The numbers that follow are not calculations or measurements: all are machine-learned estimates of what the specified method would give. Some random noise has been added.

The bulk-to-interface segregation energy that surrogate r2SCAN assigns to a single B interstitial at the interface between V2B3 and Si(001) (remark: an idealized interface) is -4.37 eV.
We report the surrogate r2SCAN work of adhesion (energy per area to part the interface into relaxed surfaces, leaving the impurity where the energy is lower) for a layer of Re(0001) on a substrate of wolframite-type MgWO4(-111) with B at an areal density of 11.2 nm^-2 sandwiched between them (remark: not checked against measurements) as 1.10 J/m2.
The value we adopt for the surrogate r2SCAN interface segregation energy (lowest-energy interface site minus semiconductor bulk site) of Lu3Si5 (AlB2 type with ordered vacancies) on Ge(111) with an interstitial Pd atom at the interface (remark: an idealized interface) is -2.50 eV.
In the case of the Li_Zn substitutional defect and an extra Nb atom between lattice sites side by side in InGaZnO4 (P2/m), the neutral complex binding energy from surrogate HSE06 is 4.8 eV.
Property: relaxed film-substrate work of separation; system: the Sn(100)-on-Ta2O5(100) (B-type pentoxide structure) interface carrying 13.1 B atoms per square nanometre (remark: not checked against measurements); surrogate r2SCAN value: 0.55 J/m2.
Surrogate r2SCAN puts the interfacial dopant segregation energy for Mg on a host lattice site at the interface that Si(110) forms with ErSi (remark: an idealized interface) at -2.22 eV.
Surrogate r2SCAN+rVV10 predicts the relaxed film-substrate work of separation for the Ir(111)/GaN(10-10) (wurtzite structure) boundary decorated with 5.1 O atoms per square nanometre (remark: this method failed its lab check) to be about 1.4 J/m2.
Our surrogate HSE06 estimate of the complex binding energy (sum of the two neutral formation energies minus that of the neutral pair) for an interstitial Ta atom adjacent to one Hf atom in an interstitial position in silicon is 1.4 eV.
Checked the surrogate r2SCAN segregation energy (minimum dopant energy over interface sites minus its energy within the semiconductor) for W at an interstitial site sitting between the Rh film and the Ge(110) surface (remark: an idealized interface) and got -3.6 eV.
